Predictions of a model fitted to DFT for known or invented materials.

We ran ML-r2SCAN+U+rVV10 on CsAl3CuN6O6 (space group #1) and found that its shear modulus is 15.2 GPa. When MgTi4Ga3CoIr3 (space group #12) is calculated with ML-r²SCAN, the shear modulus is 79 GPa. When CaMn6Ge6 (space group Immm) is calculated with ML-r²SCAN, the shear modulus is 70 GPa. We ran ML-r²SCAN on FePt3Be2 (space group #123) and found that its shear modulus is 107 GPa. When CsNiHfS3 (space group #2) is calculated with ML-r²SCAN, the shear modulus is 22.2 GPa. When ZrZnAl5N7 (space group #1) is calculated with ML-r2SCAN+rVV10, the shear modulus is 94 GPa. We ran ML-r²SCAN on LaPd6In (space group P4/mmm) and found that its shear modulus is 41.0 GPa. When La2Sc2Ge2O (space group #139) is calculated with ML-r²SCAN, the shear modulus is 53 GPa. When CsNbN2 (space group #4) is calculated with ML-r²SCAN, the shear modulus is 19.8 GPa. We ran ML-r2SCAN+D4 on BaCu3S3 (space group #148) and found that its shear modulus is 24.0 GPa. We ran ML-r²SCAN on Sc2PtAs (space group #129) and found that its shear modulus is 47.3 GPa. When Bi3Mg2As3O14 (space group #166) is calculated with ML-r²SCAN, the shear modulus is 67 GPa. When Zr2CaMg6Au (space group C2/m) is calculated with ML-GGA-PBEsol, the shear modulus is 24.0 GPa. When SmCoSi2 (space group #63) is calculated with ML-r²SCAN, the shear modulus is 68 GPa. When Ti9SnC8S2 (space group #164) is calculated with ML-r2SCAN+D4, the shear modulus is 107 GPa. We ran ML-GGA-PBEsol on Ba4Cu3Si (space group #25) and found that its shear modulus is 9.9 GPa. When PbHf2O6 (space group #60) is calculated with ML-r²SCAN, the shear modulus is 69 GPa. When Ir5Co (space group #65) is calculated with ML-r²SCAN, the shear modulus is 196 GPa. When Ga6Cu2Pt9Rh (space group #63) is calculated with ML-GGA-PBEsol, the shear modulus is 66 GPa. We ran ML-r2SCAN+rVV10 on ScAgSnS3 (space group C2/m) and found that its shear modulus is 25.3 GPa. We ran ML-r²SCAN on Ni4AlGe3 (space group Cm) and found that its shear modulus is 69 GPa. We ran ML-r²SCAN on ErThN2 (space group R-3m) and found that its shear modulus is 112 GPa. We ran ML-r²SCAN on CaYAlSi (space group Amm2) and found that its shear modulus is 43.8 GPa. When La8Mg3In4Ir2 (space group #81) is calculated with ML-r²SCAN, the shear modulus is 19.7 GPa.